Surrogate-model predictions

crystal, functional, remark, result
B-terminated AlB₂(0001) covered by In(101), surrogate r²SCAN+rVV10, "this method has passed no lab check, and failed one on pairs that react", interfacial cleavage energy 1.38 J/m^2
F-43m LiAlGe(110) on I-42d CdSnAs2(110), surrogate r²SCAN+rVV10, -, work of separation (WoS) 1.66 J/m^2
film of hexagonal Pd₂Si(0001) on orthorhombic Cu₃Ge(001), surrogate r²SCAN+rVV10, -, work of separation (WoS) 2.47 J/m^2
P21/m TaSe3(001) on Pnna GeAsSe(001), surrogate r²SCAN+rVV10, this method failed a lab check: work of separation, work of separation (WoS) 0.25 J/m^2